None of the values below was calculated or measured; each is a machine-learned estimate of what the named method would yield. Some random noise has been added.

The value we adopt for the ML-predicted r2SCAN work of adhesion (energy per area to part the interface into relaxed surfaces, leaving the impurity where the energy is lower) of the K(110)/TiSi(001) (FeB structure) interface after the addition of an amount of H equivalent to 0.86 ML (remark: not checked against measurements) is about 0.7 J/m2.
We report the ML-predicted r2SCAN work of separation (relaxed separated slabs minus the joined interface, per unit area, with the impurity on its preferred side) for Rh(001) on Al2O3(0001) (corundum structure) with C impurities at 6.1e14 cm⁻² where the two meet (remark: not checked against measurements) as 0.78 J/m².
If ML-predicted HSE06 is used for Si (Fd-3m) with the Se_Si substitutional defect sitting right next to one Br atom in place of a host Si atom, the resulting neutral binding energy (referenced to the two isolated neutral defects, positive if pairing is favoured) is 1.96 eV.
Density functional theory with ML-predicted HSE06 puts the binding energy (cost of moving the two defects far apart, all species neutral) for germanium with N on a host lattice site sitting right next to Si on the Ge sublattice at 0.48 eV.
In the ML-predicted r2SCAN+rVV10 description of K(110) on B-ended CuAl2-type Ta2B(001) with 0.57 ML of Ti between them (remark: this method has passed no lab check, and failed one on pairs that react), the film-substrate work of separation (including relaxation, with the impurity remaining on the surface where it is more stable) is 1.00 J/m2.
Question: For fluorite-type CoSi2(111) coated with AgMg(110), with 6.6 atoms/nm² of H at the boundary (remark: not checked against measurements), what is the relaxed separation energy per unit area in ML-predicted r2SCAN? Answer: about 1.1 J/m².
We report the ML-predicted HSE06 pairwise binding energy for a single Bi atom replacing Al directly beside an empty Al lattice site in AlN (remark: all defects neutral) as 5.48 eV.
Using ML-predicted r2SCAN, we find that the relaxed adhesion energy (work per area to split the interface, minimized over which surface keeps the impurity) for the Ag(111)/TaN-ended Ta2N(11-21) (ε-Fe2N structure) stack with 0.80 ML of S between the layers (remark: not checked against measurements) is 0.3 J/m².
Going by ML-predicted r2SCAN, the segregation energy (final minus initial energy as the dopant leaves the semiconductor interior for the best interface site) for substitutional S at the buried interface of Mo3Si-covered Ge(110) (remark: an idealized interface) should be -2.9 eV.
With the ML-predicted HSE06 functional, the binding energy for the nearest-neighbour configuration of the Zn_i defect and the Mn_i defect in C (remark: all defects neutral) works out to 4.78 eV.
Applied to Ta2C(01-12) (anti-CdI2 structure) coated with Zn(0001), with 8.8e14 O atoms per square centimetre at the boundary (remark: not checked against measurements), ML-predicted r2SCAN gives the work of adhesion (energy per area to part the interface into relaxed surfaces, leaving the impurity where the energy is lower) as 0.06 J/m².
The entry for Cl at a site normally held by Ge directly beside an extra Cr atom between lattice sites in germanium records the ML-predicted HSE06 pair binding energy (energy of the isolated neutral defects minus that of the neutral pair) as 1.67 eV.
The ML-predicted HSE06 functional places the neutral complex binding energy for a complex of an interstitial Ta atom and the Cr_i defect at nearest-neighbour separation in cubic BN at 3.8 eV.
At the ML-predicted r2SCAN level, the solute segregation energy (energy with the dopant at its preferred interface site less that with it in the semiconductor) for an extra Au atom between lattice sites in the interfacial region of PtAl2/Si(110) (remark: an idealized interface) is -2.3 eV.
Within ML-predicted HSE06, the pairing energy (isolated neutral defects minus neutral pair, positive if bound) for one As atom in place of a host Si atom with Ta substituting for Si as its nearest neighbour in SiGe, ordered as zinc blende (the real alloy is random) comes to 0.54 eV.
[ML-predicted r2SCAN+rVV10] The relaxed work of adhesion for a layer of Au(001) on a substrate of V-ended VB2(0001) (aluminium diboride structure) with 4.3 N atoms per square nanometre sandwiched between them (remark: this method has passed no lab check, and failed one on pairs that react) is about 2.2 J/m2.
The ML-predicted r2SCAN interfacial work of separation for the interface between Ag(111) and W2C(101) (ζ-Fe2N structure) containing 3.5 Ti atoms per square nanometre (remark: not checked against measurements) is 2.2 J/m2.
According to ML-predicted r2SCAN, the relaxed interfacial work of separation for TiAl(101) on Ti-ended Ti5Si3(0001) (Mn5Si3 structure) with 12.5 B atoms per square nanometre between them (remark: not checked against measurements) equals about 3.78 J/m².
